The numbers that follow are not calculations or measurements: all are machine-learned estimates of what the specified method would give. Some random noise has been added.

We consider a layer of Al(111) on a substrate of SrF2(110) (fluorite structure) with O at a dose of 5.7e14 cm^-2 sandwiched between them (remark: not checked against measurements), for which the estimated r2SCAN relaxed separation work (lower of the values for leaving the impurity on the film or on the substrate) is 0.6 J/m2.
This section concerns Ag(001) bonded to Ga2O3(100) (β-gallia structure) with 1.0e15 Ti atoms per square centimetre in between (remark: this method failed a lab check: a work of adhesion's change between two substrates), whose separation energy per unit area (after relaxation, impurity kept on the side that minimizes the energy) in estimated r2SCAN+rVV10 is about 1.86 J/m2.
For the Pt(001)/Y2Si2O7(110) (thortveitite structure) stack with 8.8 atoms/nm² of S between the layers (remark: not checked against measurements), the interfacial work of separation expected from estimated r2SCAN is 0.25 J/m².
For reference, the estimated r2SCAN relaxed film-substrate work of separation for a film of RuAl(110) on aluminium diboride-type ScB2(10-11) with 1/4 ML of S at the interface (remark: not checked against measurements) is 0.9 J/m².
